Wherever a method is named below, the value is a machine-learned estimate of what it would give, not a calculation or measurement. Some random noise has been added.

Q: What is the surrogate HSE pairing energy for neutral defects (positive if bound) for Ru on Ge's site next to Zn on Ge's site in zinc-blende SiGe (F-43m, an ordered alloy)? A: 0.1 eV.
The sequential binding energy (energy with which the preformed neutral cluster holds one further neutral interstitial) obtained with surrogate HSE for the defect in α-germanium made by adding Ti at an interstitial site to the Mg2V cluster is 2.0 eV.
Note that the surrogate HSE pair binding energy (isolated defects minus complex) for neutral pair from neutral constituents for a defect pair of a Ni interstitial and a substitutional Ti atom in α-Ge is 1.9 eV.
Note that the surrogate HSE binding energy (positive if they attract) (between neutral defects) for a Hf_i-Mg_Ge pair in diamond-cubic germanium is 1.86 eV.
At the surrogate HSE level, the binding energy for neutral defects (energy cost of separating the pair) for the Br-Mg pair (Br_Ge–Mg_Si) in zincblende Si₀.₅Ge₀.₅ (an ordered alloy) is 2.5 eV.
